Calculated results with some random noise added

Crystal  Symmetry  Case  Functional  Remark  Result
4H-SiC  -  Ti$_\text{Si}$-C$_\text{i}$ associate  approximate HSE06  -  binding energy (> 0 is attractive) for Ti$_\text{Si}^{×}$ + C$_\text{i}$′′ -> (Ti$_\text{Si}$-C$_\text{i}$)′′ 1.92 eV
baddeleyite-type HfO$_{2}$  -  Si$_\text{Hf}$-Cu$_\text{i}$ associate  approximate HSE06  -  binding energy (> 0 is attractive) for Si$_\text{Hf}^{•}$ + Cu$_\text{i}^{••}$ -> (Si$_\text{Hf}$-Cu$_\text{i}$)$^{•••}$ 1.59 eV
corundum Al$_{2}$O$_{3}$  -  Zn–vacancy pair moving on the Al sublattice, q = -4  approximate r2SCAN  The guest and the vacancy have formal charges of one sign, so they may repel, and be kept together only by the definition  migration barrier along [1 2 -1] 3.11 eV
SiO2  P3221  Pt migration by the interstitial mechanism, α-quartz, charge +2  approximate r2SCAN  -  migration barrier along [0 0 1] 0.55 eV
monoclinic HfZrO$_{4}$  Pc  F$_\text{O}$-H$_\text{i}$ associate, alloy with ordered site occupancy  approximate HSE06  -  binding energy (> 0 is attractive) for neutral defects 2.23 eV